# Approximate values from a learned model for possibly hypothetical materials

W_N in rhombohedral YWN3 (R3c) was studied in ML-HSE06 (remark: further charges may be stable), where its transition level ε(1+/0) measured from the VBM equals 2.25 eV.
the InP–Zn0.4375Mg0.5625Se heterointerface grown on CdSe(001) was studied in ML-HSE06 + SOC (remark: this method failed a lab check), where its VBO (first layer relative to the second layer) equals 0.82 eV.
rhombohedral magnesium metasilicate (R3c) was studied in ML-r2SCAN (remark: without LO-TO splitting), where its maximum zone-center phonon frequency (no LO-TO splitting) equals 845 cm⁻¹.
a-Ge0.4Te0.26S0.34 was studied in ML-r2SCAN with HSE06's shift (remark: a learned potential made the glass; this method failed a lab check), where its predicted optical gap E_opt from Tauc extrapolation equals 0.81 eV.
ScIn2GaSe6 (C2/c) (at 300 K) was studied in ML-r2SCAN+rVV10, where its phonon thermal conductivity of the isotopically pure crystal equals 1.04 W/mK.
Cu(001) on C-ended Ti3AlC(111) (antiperovskite structure) was studied in ML-r2SCAN+rVV10 (remark: this method failed a lab check), where its interface separation energy equals 3.69 J m-2.
Within ML-r2SCAN, monoclinic Na3Ce2HfS6 (C2/m) is found to have a rigidity modulus of 30.8 GPa.
the HfOs/Si(111) metal-semiconductor junction, with Sb segregation was studied in ML-r2SCAN with HSE06 band edges (remark: this method failed a lab check), where its n-SBH equals 0.29 eV.
zircon dysprosium orthovanadate was studied in ML-GW (G0W0 from r2SCAN) (remark: 4f levels left out), where its predicted band gap equals 5.25 eV.
Within ML-r2SCAN, monoclinic InHfRuS6 (C2/c) is found to have an electron effective mass m* of 1.83 m0.
Within ML-r2SCAN with HSE06 band edges, the PtSn/O-terminated diamond(111) metal-semiconductor junction (remark: this method failed a lab check) is found to have an n-SBH of 4.12 eV.
Within ML-DD-RSH-CAM, Bi_i in rhombohedral dibismuth tritelluride (R-3m) (remark: further charges may be stable) is found to have a transition level ε(1+/0) measured from the VBM of 0.71 eV.